Approximate values from a learned model for real and hypothetical materials:

Within ML-DFT-r2SCAN, NiBi2 on Ga2AsSb(001) is found to have a specific interface energy γ_i of 0.4 J m⁻².
Within ML-DFT-r2SCAN, ZrRuSi on AlGaSb2(001) is found to have a specific interface energy γ_i of 0.9 J m⁻².
WGe2 on SiGe(001) was studied in ML-DFT-r2SCAN, where its specific interface energy γ_i equals 1.2 J m⁻².
Re2P on InP(110) was studied in ML-DFT-r2SCAN, where its specific interface energy γ_i equals 1.4 J m⁻².
Mn5Si3 on InGaP2(001) was studied in ML-DFT-r2SCAN, where its specific interface energy γ_i equals 2.1 J m⁻².
Hf4CuSi4 on ZnO(0001) was studied in ML-DFT-r2SCAN, where its specific interface energy γ_i equals -2.8 J m⁻².
Within ML-DFT-r2SCAN, PdSb2 on diamond(001) is found to have a specific interface energy γ_i of 4.6 J m⁻².
Rh3Te2 on ZnO(0001) was studied in ML-DFT-r2SCAN, where its specific interface energy γ_i equals 1.2 J m⁻².
Mg2Y on c-BN(001) was studied in ML-DFT-r2SCAN, where its specific interface energy γ_i equals 2.4 J m⁻².
Within ML-DFT-r2SCAN, MgY on Si(110) is found to have a specific interface energy γ_i of -0.7 J m⁻².
AuGa on 6H-SiC(000-1) was studied in ML-DFT-r2SCAN, where its specific interface energy γ_i equals 1.6 J m⁻².
Within ML-DFT-r2SCAN, Mg2Er on 6H-SiC(000-1) is found to have a specific interface energy γ_i of 1.0 J m⁻².
Pt3In on AlN(000-1) was studied in ML-DFT-r2SCAN, where its specific interface energy γ_i equals 1.7 J m⁻².
TaRh3 on InGaP2(110) was studied in ML-DFT-r2SCAN, where its specific interface energy γ_i equals 0.3 J m⁻².
Y2In on Si(111), with C segregated at the interface was studied in ML-DFT-r2SCAN, where its specific interface energy γ_i equals -0.2 J m⁻².
Within ML-DFT-r2SCAN, Au5Sn on ZnTe(110) is found to have a specific interface energy γ_i of 0.4 J m⁻².